# Estimates from a network trained on simulations for known or invented materials

[ML-r2SCAN+rVV10] TaMoN(001)/Mg2Si(111) junction: closest atomic contact across the interface = 2.10 angstrom
[ML-r²SCAN] LaBiCu2O2Se2 (P4mm, #99): largest shear piezoelectric strain coefficient = 91 pC/N